Machine-learning estimates, not calculations

ML-predicted r2SCAN+rVV10 gives cubic HfRu(100) grown on tetragonal CdZnTe2(001) [zincblende (100)] (remark: this method failed a lab check: work of separation) a work of separation (WoS) of 2.1 J m-2.

ML-predicted r2SCAN+rVV10 predicts that tetragonal Cu2WS4(001) grown on zinc-blende AlSb(100) has a work of separation (WoS) of 0.35 J m-2.

ML-predicted r2SCAN+rVV10 gives rhombohedral MoB2(10-14) grown on A15 Nb3Te(100) a work of separation (WoS) of 3.51 J m-2.

ML-predicted r2SCAN+rVV10 gives Fm-3m Yb(100) on Pmmn TaNi3(001) a work of separation (WoS) of 3.03 J m-2.

ML-predicted r2SCAN+rVV10 predicts that hexagonal Zr5Si3(0001) grown on orthorhombic SrGa2Te4(010) (remark: this method failed a lab check: work of separation) has a work of separation (WoS) of 1.67 J m-2.

ML-predicted r2SCAN+rVV10 predicts that cubic PbTiO3(100) grown on cubic ZnAl2O4(100) has a work of separation (WoS) of 2.42 J m-2.

ML-predicted r2SCAN+rVV10 gives Fm-3m KCl(100) on Pnma AlO2H(100) a work of separation (WoS) of 0.41 J m-2.

ML-predicted r2SCAN+rVV10 predicts that tetragonal Cu2S(101) grown on γ-AgI(110) has a work of separation (WoS) of 0.32 J m-2.